Crystal	Space group	System	Method	Remark	Result
Al3NbO6	Cmcm	-	ML-r2SCAN	-	conduction-band effective mass 2.66 mₑ
rhombohedral Ba$_{24}$Nb$_{15}$SbO$_{64}$	R3m	-	ML-r2SCAN	-	predicted E$_g$ 4.21 eV
trigonal Nb$_{10}$Au$_6$C (niobium gold carbide)	P$\bar{3}$1m	(11$\bar{2}$2) facet	ML-r2SCAN	-	work function φ 4.15 eV
interface of Zn$_{0.1875}$Cd$_{0.125}$Mg$_{0.6875}$S with MgS$_{0.3125}$Se$_{0.4375}$Te$_{0.25}$ on a (110) GaAs substrate	-	-	ML-HSE06 + SOC	this method failed a lab check	CBM of MgS$_{0.3125}$Se$_{0.4375}$Te$_{0.25}$ relative to Zn$_{0.1875}$Cd$_{0.125}$Mg$_{0.6875}$S 0.20 eV
amorphous ruthenium-germanium-tellurium-selenium (2 at.% Ru, 10 at.% Ge, 82 at.% Te and 6 at.% Se)	-	-	an ML model of a learned potential	-	density (d) 5.50 g/cm^3
(MnO)2F4·3H2O	C2/c	-	ML-HSE06	-	clamped-ion dielectric permittivity ε(∞) 2.67
GdIr	Pm-3m	(100) surface	ML-r2SCAN	-	work function φ 3.58 eV
trigonal Al$_7$Si$_2$ (aluminum silicide)	P$\bar{3}$m1	-	ML-r2SCAN	-	predicted E$_g$ 0.00 eV
tetragonal ScNbN (scandium niobium nitride)	P4/nmm	-	ML-HSE06	-	predicted E$_g$ 0.00 eV
Y10Pt5Bi	P4/nbm	neutral Bi vacancy, Bi-rich	ML-r2SCAN	-	formation enthalpy 2.92 eV
tetragonal MgSnP$_2$ (magnesium tin phosphide)	I$\bar{4}$2d	$\mathrm{Mg_{i}}$ migration, ion charge: 2, path: the easiest	ML-HSE06 on a learned potential's paths	-	E$_m$ 0.82 eV
V$_2$AlC/c-BN(110) contact	-	-	ML-r2SCAN with HSE06 band edges	this method failed a lab check	electron injection barrier 3.11 eV
rhombohedral CdSi(BiO$_3$)$_2$	R$\bar{3}$	Cd vacancy ($\mathrm{V_{Cd}}$)	ML-DD-RSH-CAM	further charges may be stable	(1+/0) thermodynamic transition level above the valence band edge 1.01 eV
Sr	Fm-3m	dilute Al solute	ML-r2SCAN	-	enthalpy of dissolution of the solute from its elemental form 0.21 eV
orthorhombic NiP$_2$O$_6$	Aem2	(P_Ni + Ni_P) defect complex, charge: 0	ML-r2SCAN+U	-	E$_f$ (close antisite pair) 4.91 eV
Ca2Ga2Se	Cmcm	-	ML-r2SCAN+rVV10	-	E$_f$ -1.20 eV atom⁻¹
Ca2SnIr2S4O16	Pm	-	ML-PBEsol+U	-	total (electronic + ionic) dielectric constant 10.9
rhombohedral Y$_4$Pt$_2$Zn intermetallic	R$\bar{3}$m	-	ML-r2SCAN	-	ω$_p$ 3.35 eV
orthorhombic ErPdSn intermetallic	Pnma	-	ML-r2SCAN	-	shear modulus μ 40.0 GPa
triclinic Na$_2$Mn$_2$CrS$_6$ (sodium manganese chromium sulfide)	P$\bar{1}$	(1 0 2) facet	ML-RPBE	-	ΔE_HCOO* (RPBE) -0.48 eV
amorphous Nb61Zn22Ir17 oxide	-	-	ML-r2SCAN+rVV10	a learned potential made the glass	E 75 GPa
orthorhombic NbCr$_2$Al$_6$ intermetallic	C222	-	ML-r2SCAN	-	predicted E$_g$ 0.00 eV
monoclinic LaY$_3$O$_6$ (lanthanum yttrium oxide)	C2	-	ML-r2SCAN+rVV10, quasi-harmonic to first order	-	mean linear thermal expansion coefficient at 300 K from r2SCAN 6.9 ppm/K
amorphous Si-B-Al-O (cation ratio Si:B:Al = 61:21:18)	-	-	ML-r2SCAN with HSE06's shift	a learned potential made the glass; this method failed a lab check	predicted band gap energy by the Tauc method 7.31 eV